# Values estimated by a neural network for real and hypothetical materials (not first-principles results)

When Sr₂NdCrCu₂S₆ [Pnma] is calculated with ML-r2SCAN and r2SCAN+rVV10, the ionic permittivity is 7.4.

When Mg₄P₆ON₁₂ [I-43m] is calculated with ML-r²SCAN, the ionic permittivity is 3.66.

When Li₄H₄AgF₄P₂MnO [Cmce] is calculated with ML-r2SCAN and r2SCAN+rVV10, the ionic permittivity is 4.45.

We ran ML-r²SCAN on SrIn2SiO6 [R-3] and found that its ionic permittivity is 7.4.

When Bi₂B₈O₁₅ [P-1] is calculated with ML-r²SCAN, the ionic permittivity is 4.12.

We ran ML-r2SCAN+rVV10 and HSE06 on C14H24Cl12MnN8Ta6 [Fm-3m] and found that its ionic permittivity is 1.37.

We ran ML-r²SCAN on YP3O9 [Cc] and found that its ionic permittivity is 3.21.

When LiScGa₂C₂N₆ [P-3m1] is calculated with ML-r²SCAN, the ionic permittivity is 8.5.

We ran ML-r2SCAN and r2SCAN+rVV10 on Ba₂OSe [P4/nmm] and found that its ionic permittivity is 13.3.

When Sc(NH3)Br3 [P-1] is calculated with ML-r2SCAN and r2SCAN+rVV10, the ionic permittivity is 2.90.

We ran ML-r²SCAN on Na₂TeSiO₆ [P4₂/m] and found that its ionic permittivity is 5.3.

We ran ML-r²SCAN on MgHfN2 [R-3m] and found that its ionic permittivity is 34.5.

We ran ML-r²SCAN on Ba₂Cu₂Zn₂S₅ [C2/m] and found that its ionic permittivity is 7.9.

We ran ML-r²SCAN on BaCa3Ge2 [Pmc21] and found that its ionic permittivity is 13.5.

When BeAl₂C₂ [R3m] is calculated with ML-r²SCAN, the ionic permittivity is 7.7.

When LaLu₆PC₁₁N₁₈ [P2₁] is calculated with ML-r²SCAN, the ionic permittivity is 6.6.

When Gd₆CdPo₆O₂₂ [P1] is calculated with ML-r2SCAN and r2SCAN+rVV10, the ionic permittivity is 18.7.

We ran ML-r²SCAN on Ca3HgTi4O12 [P21/m] and found that its ionic permittivity is 105.

When Cs₂TeCl₂F₄ [C2/c] is calculated with ML-r2SCAN+U and HSE06, the ionic permittivity is 5.6.

We ran ML-r²SCAN on Ca₂GaAsO₆ [P2₁/c] and found that its ionic permittivity is 13.2.

When ZnNbF₆ [P-1] is calculated with ML-r2SCAN+U and HSE06, the ionic permittivity is 5.1.

When Ba₃SrTl₈Sn₄O₂₄ [R-3] is calculated with ML-r²SCAN, the ionic permittivity is 15.1.

When Ruddlesden-Popper K₃Zn₂F₇ is calculated with ML-r²SCAN, the ionic permittivity is 5.8.

When Rb3TaF8 [P63mc] is calculated with ML-r²SCAN, the ionic permittivity is 4.29.

When Al₂RuCl₈ [C2] is calculated with ML-r2SCAN+U+rVV10 and HSE06, the ionic permittivity is 1.15.

When SrCo₂F₆ [P-31m] is calculated with ML-r2SCAN+U and HSE06, the ionic permittivity is 4.05.

We ran ML-r2SCAN and HSE06 on Co₃LuRu₂O₉ [P6₃/mmc] and found that its ionic permittivity is 10.0.

When BaCa₃Bi₂O [I4mm] is calculated with ML-r2SCAN and r2SCAN+rVV10, the ionic permittivity is 10.2.

We ran ML-r2SCAN+U and HSE06 on MgZn₂Ti₃O₈ [C2/m] and found that its ionic permittivity is 13.3.

We ran ML-r²SCAN on Rb2Ca2As3P3O18 [R32] and found that its ionic permittivity is 4.39.

When Ca₂Ta₃ZnBi₃F₃₀ [Pca2₁] is calculated with ML-r2SCAN and r2SCAN+rVV10, the ionic permittivity is 7.3.

When Ba₃LiSc₆P₆O₂₃ [R3] is calculated with ML-r²SCAN, the ionic permittivity is 8.8.